ML-r²SCAN gives tetragonal B2 Mn1 V2 (P4/mbm, no. 127) a bulk modulus B of 261 GPa. ML-r²SCAN predicts that orthorhombic F5 Rb1 Te1 (Pnma, no. 62) has a bulk modulus B of 15.9 GPa. ML-r²SCAN gives amorphous Si₀.₇₈Al₀.₂₂O₁.₅₉N₀.₂ (remark: a learned potential made the glass) a total dielectric constant (electronic + ionic) of 4.90. ML-r²SCAN gives YSiAg2Pt14 (Amm2) an elastic shear modulus of 58 GPa. ML-r²SCAN predicts that tetragonal Ag2 In1 La2 (P4/mbm, no. 127) has a plasma frequency ω_p of 3.28 eV. ML-r²SCAN gives a neutral V_Si center in hexagonal Ca1 Mg6 Si4 Sr5 (P6mm, no. 183) (under silicon-rich conditions) an E_form of 2.30 eV. ML-r²SCAN+rVV10 gives Ca2CdSbP (Cmc21) a ΔH_f of -1.03 eV atom⁻¹. ML-r²SCAN+rVV10 gives the (102) face of tetragonal Ba2 S1 Se1 (I4̄2d, no. 122) (from the bulk band edges) a valence band maximum below the vacuum level of 4.54 eV. ML-r²SCAN predicts that the (131) face of monoclinic Al2 Ba1 O6 Sn1 (C2/m, no. 12) has a valence band maximum below the vacuum level of 6.16 eV. ML-r²SCAN+rVV10 predicts that L12 PaIr₃(100) covered by tetragonal TaO₂(100) (remark: this method failed a lab check) has a work of separation of 3.10 J m-2. ML-r²SCAN+rVV10 gives K2Al2SnSb (C2/m) an estimated bandgap of 0.00 eV. ML-r²SCAN, quasi-harmonic to first order gives cubic Ga1 Mo4 Te8 (F4̄3m, no. 216) a mean linear thermal expansion coefficient at 300 K from r2SCAN of 9.4 ppm/°C. ML-r²SCAN predicts that crystalline Ti3ScC4 on amorphous Al2O3 (remark: a learned potential made the glass; this method failed a lab check) has an effective work function of 3.63 eV. ML-r²SCAN+rVV10 with HSE06 band edges gives tetragonal Cu₂ZnGeS₄(001) on top of cubic Ge(100) a barrier height for holes going from Cu₂ZnGeS₄ to Ge of -0.86 eV. ML-r²SCAN+rVV10 with HSE06 band edges predicts that Sr-terminated orthorhombic perovskite-structured SrSnO₃(010) covered by Mo(110) has an E_c − E_F at the interface of -0.13 eV. ML-r²SCAN gives orthorhombic As1 H1 O2 (Pna2₁, no. 33) an optical dielectric constant calculated with r2SCAN of 3.15.